Rough figures, taken from calculations and perturbed at random.

For the segregation energy relative to the bulk of the Ga-for-Si substitution at plane 3, site 1 (4-fold coordinated by Si) in a-Ti0.50Si0.50-on-Si contact sample 11, approximate HSE06+SOC yields about -0.98 eV.
Using approximate r2SCAN (Ansatz, on VASP's structure), we find that the segregation energy relative to the bulk for S substituting for Ge in plane 5 (site 8, 1 Ge and 3 Si neighbors) at the a-Ti0.50(Si,Ge)0.50/Si0.5Ge0.5 interface, wide sample 3 is about -0.57 eV.
The segregation energy relative to the bulk obtained with approximate r2SCAN (VASP, relaxed, k points: 6) for substitutional Ga on Ge site 3 of plane 5, with 1 Ge and 3 Si nearest neighbors, in sample 4 of an amorphous Ti0.50(Si,Ge)0.50 contact to Si0.5Ge0.5 is -0.42 eV.
For the As-for-Ge substitution at plane 3, site 1 (4-fold coordinated by Ge) in a-Ti0.50Ge0.50-on-Ge contact sample 2, we find the approximate HSE06 (VASP, unrelaxed, k points: 4) segregation energy relative to the bulk to be -0.77 eV.
